Estimated by a model fitted to DFT

* InGaZnO₄ in P2/m, no. 10, complex formed by a Ga vacancy and interstitial Fe (V_Ga–Feᵢ), modeled as an ordered alloy: ML-estimated HSE06 association energy for EF at the CBM (positive = bound) 3.05 eV
* α-Al₂O₃ in R3̄c, no. 167, complex formed by a Lu atom occupying an Al lattice site and interstitial Cl (Lu_Al–Clᵢ): ML-estimated HSE06 association energy for Lu_Al× + Clᵢ× -> (Lu_Al-Clᵢ)× (positive = bound) 0.52 eV
* zinc-blende InP in F-43m, Ga on P's site next to interstitial P: estimated HSE06 association energy for Ga_P× + Pᵢ• -> (Ga_P-Pᵢ)• (positive = bound) 1.8 eV
* ZnO, complex formed by an As atom occupying a Zn lattice site and a Na atom occupying a Zn lattice site (AsZn–NaZn): estimated HSE06 association energy for As_Zn•• + Na_Zn′ -> (As_Zn-Na_Zn)• (positive = bound) 1.11 eV
* ZnTe in F-43m, Al on Zn's site next to W on Zn's site: surrogate HSE06 association energy for Al_Zn• + W_Zn• -> (Al_Zn-W_Zn)•• (positive = bound) -0.15 eV
* C in Fd3̄m, no. 227, complex formed by interstitial Be and interstitial Cu (Beᵢ–Cuᵢ): surrogate HSE06 association energy for Beᵢ× + Cuᵢ′ -> (Beᵢ-Cuᵢ)′ (positive = bound) 1.4 eV
* beta-Ga₂O₃ in C2/m, no. 12, complex formed by an As atom occupying an O lattice site and a Ca atom occupying a Ga lattice site (AsO–CaGa): ML-HSE06 association energy for EF at the CBM (positive = bound) -0.72 eV
* monoclinic HfO2 in P21/c, Fe on Hf's site next to P on O's site: ML-HSE06 association energy for Fe_Hf′ + P_O••••••• -> (Fe_Hf-P_O)•••••• (positive = bound) 2.53 eV
* 3C-SiC in F4̄3m, no. 216, complex formed by a Be atom occupying a Si lattice site and a S atom occupying a C lattice site (BeSi–SC): ML-predicted HSE06 association energy for EF at the VBM (positive = bound) 1.64 eV
* GaAs, complex formed by a Cu atom occupying a Ga lattice site and a P atom occupying an As lattice site (CuGa–PAs): estimated HSE06 association energy for Cu_Ga× + P_As× -> (Cu_Ga-P_As)× (positive = bound) 0.19 eV
* monoclinic ZrO₂ in P2₁/c, no. 14, complex formed by a Ni atom occupying a Zr lattice site and an O self-interstitial (Ni_Zr–Oᵢ): ML-estimated HSE06 association energy for Ni_Zr′ + Oᵢ× -> (Ni_Zr-Oᵢ)′ (positive = bound) 0.77 eV
* cuprite Cu₂O, complex formed by an As atom occupying a Cu lattice site and a Ge atom occupying a Cu lattice site (AsCu–GeCu): ML-predicted HSE06 association energy for As_Cu× + Ge_Cu• -> (As_Cu-Ge_Cu)• (positive = bound) 0.24 eV
* 2H-MoS₂, complex formed by an Al atom occupying a Mo lattice site and a Ge atom occupying a Mo lattice site (AlMo–GeMo): estimated HSE06 association energy for neutral defects (positive = bound) 0.19 eV
* AlAs, complex formed by a La atom occupying an Al lattice site and interstitial Cr (La_Al–Crᵢ): ML-predicted HSE06 association energy for La_Al× + Crᵢ× -> (La_Al-Crᵢ)× (positive = bound) 0.25 eV
* GaP, complex formed by a Ca atom occupying a Ga lattice site and interstitial Na (Ca_Ga–Naᵢ): estimated HSE06 association energy for Ca_Ga′ + Naᵢ• -> (Ca_Ga-Naᵢ)× (positive = bound) 0.52 eV
* α-quartz SiO₂ in P3₂21, no. 154, complex formed by a Be atom occupying a Si lattice site and interstitial C (Be_Si–Cᵢ): estimated HSE06 association energy for neutral defects (positive = bound) 6.23 eV
* Ge, complex formed by a P substitutional and a Sr substitutional (PGe–SrGe): ML-HSE06 association energy for P_Ge• + Sr_Ge′′ -> (P_Ge-Sr_Ge)′ (positive = bound) 1.25 eV
* cubic Sc₂O₃ in Ia3̄, no. 206, complex formed by a Mo atom occupying a Sc lattice site and a Te atom occupying an O lattice site (MoSc–TeO): ML-HSE06 association energy for neutral defects (positive = bound) 1.02 eV
* bixbyite In2O3 in Ia-3, interstitial Cl next to interstitial H: ML-HSE06 association energy for Clᵢ• + Hᵢ• -> (Clᵢ-Hᵢ)•• (positive = bound) -0.1 eV
* CaF₂ in Fm3̄m, no. 225, complex formed by interstitial Cu and interstitial N (Cuᵢ–Nᵢ): ML-estimated HSE06 association energy for Cuᵢ• + Nᵢ′ -> (Cuᵢ-Nᵢ)× (positive = bound) 1.11 eV
* tetragonal SrTiO3 in I4/mcm, Si on Sr's site next to interstitial Li: estimated HSE06 association energy for Si_Sr× + Liᵢ• -> (Si_Sr-Liᵢ)• (positive = bound) 0.36 eV
* wurtzite AlN in P63mc, C on Al's site next to interstitial Be: surrogate HSE06 association energy for neutral defects (positive = bound) 3.87 eV
* GaN, complex formed by a La atom occupying a Ga lattice site and a Sn atom occupying a Ga lattice site (LaGa–SnGa): estimated HSE06 association energy for La_Ga× + Sn_Ga• -> (La_Ga-Sn_Ga)• (positive = bound) 0 eV
* CuAu-type In₀.₅Ga₀.₅As, complex formed by a C atom occupying an In lattice site and interstitial vanadium, modeled as an ordered alloy: estimated HSE06 association energy for C_In• + vanadiumᵢ• + 2 e⁻ -> (C_In-vanadiumᵢ)× (positive = bound) 0.69 eV
* MgO, complex formed by a C atom occupying an O lattice site and interstitial Co (C_O–Coᵢ): surrogate HSE06 association energy for EF at the CBM (positive = bound) 0.65 eV
* HfZrO4 in Pc, Al on Zr's site next to a vacancy of O, an ordered alloy: ML-estimated HSE06 association energy for Al_Zr× + V_O•• -> (Al_Zr-V_O)•• (positive = bound) 0.83 eV
* zinc-blende Si₀.₅Ge₀.₅, complex formed by a Ge vacancy and interstitial Mn (V_Ge–Mnᵢ), modeled as an ordered alloy: ML-predicted HSE06 association energy for EF at midgap (positive = bound) 2.73 eV
* hexagonal La₂O₃, complex formed by a Fe atom occupying a La lattice site and a Ta atom occupying a La lattice site (FeLa–TaLa): ML-HSE06 association energy for EF at the CBM (positive = bound) 0.02 eV
* h-BN, complex formed by a B antisite on the N site and interstitial Cu (B_N–Cuᵢ): ML-predicted HSE06 association energy for neutral defects (positive = bound) 3.92 eV
* 2H-WSe₂, complex formed by an In atom occupying a W lattice site and a Re atom occupying a W lattice site (InW–ReW): ML-predicted HSE06 association energy for neutral defects (positive = bound) 1.37 eV
* tetragonal rutile SnO₂, complex formed by interstitial C and interstitial Cr (Cᵢ–Crᵢ): ML-estimated HSE06 association energy for Cᵢ•• + Crᵢ•• -> (Cᵢ-Crᵢ)•••• (positive = bound) -0.5 eV
* Si, complex formed by a Te substitutional and interstitial Fe (Te_Si–Feᵢ): ML-HSE06 association energy for EF at midgap (positive = bound) -0.02 eV